Formula & Symmetry & Case & Theory & Remark & Result \\
\hline
tetragonal Ta49Si23 & #89 & silicon vacancy hopping, path: the easiest & ML-r2SCAN on a learned potential's paths & - & E_mig 2.2 eV \\
HfN(100)/1L GaS contact & - & - & ML-r2SCAN+rVV10 with HSE06 band edges & this method failed a lab check & ΦBn 0.6 eV \\
monoclinic K3GdV2O8 & #11 & - & ML-HSE & - & high-frequency dielectric constant ε∞ 3.0 \\
cubic TiRu(110)/tetragonal BPO4(100) interface & - & - & ML-r2SCAN+rVV10 with HSE06 band edges & this method failed a lab check & ΦBn 3.5 eV \\
orthorhombic TiSi(001)/tetragonal HfO2(101) interface & - & - & ML-r2SCAN+rVV10 with HSE06 band edges & this method failed a lab check & ΦBn 2.0 eV \\
amorphous Si0.75Ta0.15Ti0.1O1.335N0.494 & - & - & an ML model of a learned potential & - & ρ 3.4 g cm⁻³ \\
monoclinic Sr5ZnGa6S15 & #8 & strontium-on-zinc antisite defect (SrZn), growth conditions giving the lowest defect formation energy & ML-r2SCAN+rVV10 with HSE06 band edges & further charges may be stable & formation energy (EF = Eg/2) 1.3 eV \\
orthorhombic NiPd3O6 & #55 & - & ML-r2SCAN+U & - & formation energy from the elements -0.7 eV atom⁻¹ \\
tetragonal Au2InGaS4 & #121 & - & ML-r²SCAN & - & mh* 0.7 m_e \\
NbC(100)/1L WSe2 contact & - & - & ML-r2SCAN+rVV10 with HSE06 band edges & this method failed a lab check & ΦBn 0.4 eV \\
monoclinic NaZn(SeO4)F & #15 & - & ML-HSE & - & high-frequency dielectric constant ε∞ 2.6 \\
La2Mg3Cu2 & C2/m & - & ML-r²SCAN & - & formation energy from the elements -0.1 eV atom⁻¹ \\
monoclinic RbNbCl6 & #15 & - & ML-r2SCAN+rVV10 & - & effective mass of electrons 4 m_e \\
orthorhombic Y2Ru3Si3 & #59 & - & ML-r²SCAN & - & B0 147 GPa \\
Li(110)/CoSi2(111) interface & - & - & ML-r2SCAN+rVV10 & this method failed a lab check & ideal work of separation (W_sep) 2.6 J m-2 \\
monoclinic Na2Ti6O13 & #12 & tellurium dopant on an oxygen site (TeO) & ML-r2SCAN with HSE06 band edges & further charges may be stable & transition level ε(+1/0) measured from the VBM 2.7 eV \\
monoclinic La7C36N18 & #12 & - & ML-r2SCAN, quasi-harmonic to first order & - & mean linear thermal expansion coefficient at room temperature from r2SCAN 6 ×10⁻⁶ K⁻¹ \\
Co(0001)/N-ended Ta2N(11−21) interface & - & - & ML-r2SCAN+rVV10 & this method failed a lab check & ideal work of separation (W_sep) 3.0 J m-2 \\
TaSn2 & Fddd & - & ML-GGA-PBEsol & - & bulk resistivity at room temperature 81 uOhm cm \\
Ra2SrPoO6 & R-3 & - & ML-r²SCAN & - & optical dielectric constant calculated with r2SCAN 4.1 \\
triclinic C30H26N8NiO4S6 & #2 & - & ML-r2SCAN+rVV10 & - & effective mass of electrons 8 m_e \\
rhombohedral Y4Nb2AlFeNi6 & #160 & - & ML-r²SCAN & - & B0 118 GPa \\
Pt(001) on LaOBr(001) (matlockite structure) & - & - & ML-r2SCAN+rVV10 with HSE06 band edges & - & ΦBn 2.1 eV \\
rhombohedral BaTiO3 & #160 & lanthanum dopant on a barium site (LaBa) & an ML model of the study of a defect (r2SCAN, against HSE06's band edges) & further charges may be stable & mid-gap defect formation energy in the most favourable chemical-potential limit -1.6 eV \\
cubic Sr2ZrTiO6 & #225 & strontium vacancy hopping, ion charge: 2, path: the easiest & ML-HSE06 on a learned potential's paths & - & E_mig 3.7 eV \\
Ti6OAu & P-31c & (10-10) surface & ML-r²SCAN & - & E_vac − EF 3.5 eV \\
TiCrC & I41md & - & ML-r²SCAN & without LO-TO splitting & highest optical phonon frequency at Γ 707 cm^-1 \\
triclinic Sb3AsO10 & #1 & - & ML-r²SCAN & - & optical dielectric constant calculated with r2SCAN 4.0 \\
amorphous Bi28Si9As20Se43 & - & - & ML-r2SCAN+rVV10 & a learned potential made the glass & ρ 5.5 g cm⁻³ \\
monoclinic Al31BSb16As16(11-1) surface & #5 & - & ML-r²SCAN & - & surface energy 0.7 J m-2 \\
monoclinic VPd2Pt4 & #12 & - & ML-r²SCAN & - & B0 236 GPa \\
SrLaBSnO6 & Pc & - & ML-r2SCAN+U & without LO-TO splitting & highest optical phonon frequency at Γ 996 cm^-1 \\